Read every value below as a machine-learned estimate of what the stated method would give, not as a calculation or measurement. Some random noise has been added.

Modelling the first-neighbour pair formed by one Ru atom in an interstitial position and Ba occupying one Cu site in Cu2O (Pn-3m) with ML-predicted HSE06, one finds that the binding energy (energy released when two neutral defects form a neutral pair) is 0.8 eV.
For one Si atom in place of a host Se atom and Sr substituting for W on neighbouring sites in bulk 2H-WSe2, the ML-predicted HSE06 neutral-pair binding energy is about 0.74 eV.
We report the ML-predicted HSE06 binding energy (energy released when two neutral defects form a neutral pair) for a pair of adjacent defects in ZnS (F-43m) comprising an interstitial Pt atom and the Sb_S substitutional defect as about 2.57 eV.
For TiO2 (I41/amd) with the Te_O substitutional defect sitting right next to the Ti vacancy, ML-predicted HSE06 gives the pair stabilization energy (energy saved by combining two neutral defects into a neutral complex) as 7.2 eV.
As for the nearest-neighbour configuration of substitutional W on the Sc site and the Ge-on-Sc substitution in Sc2O3 (remark: all defects neutral), the pairwise binding energy with ML-predicted HSE06 comes out at 0.4 eV.
Checked the ML-predicted HSE06 pair binding energy for an interstitial Ag atom in the first coordination shell of the Ta_i defect in zinc-blende GaP (remark: all defects neutral) and got 0.84 eV.
The pair binding energy (neutral charge states, negative if unbound) for a single B interstitial in the first coordination shell of interstitial Al in bixbyite Sc2O3, according to ML-predicted HSE06, is 0.6 eV.
The ML-predicted HSE06 number for the binding energy (drop in energy from two distant neutral defects to one neutral pair) of the C_i defect and the Ag interstitial on neighbouring sites in BeO is 5.3 eV.
Our ML-predicted HSE06 estimate of the association energy (energy released on pairing, with all species neutral) for monoclinic ZrO2 containing Ni occupying one Zr site and a single Fe interstitial as nearest neighbours is about 6.0 eV.
For a vacancy left by a missing W atom immediately neighbouring substitutional Ni on the W site in monolayer WSe2, we find the ML-predicted HSE06 neutral complex binding energy to be about 0.8 eV.
System: Sc occupying one Al site immediately neighbouring Sr substituting for Al in θ-Al2O3 (remark: all defects neutral); functional: ML-predicted HSE06; pair binding energy: about -0.25 eV.
ML-predicted HSE06 | a single H interstitial next to substitutional H on the O site in hexagonal La2O3 | pair dissociation energy (energy needed to split the neutral pair into isolated neutral defects) | 3.15 eV
This section concerns the nearest-neighbour configuration of the Ru adatom and substitutional Sc on the Te site in monolayer MoTe2 (remark: all defects neutral), whose pair binding energy in ML-predicted HSE06 is 1.92 eV.
For the Hf_i defect directly beside the C-on-Si substitution in Si2N2O (Cmc21) (remark: all defects neutral), the ML-predicted HSE06 binding energy is 3.6 eV.
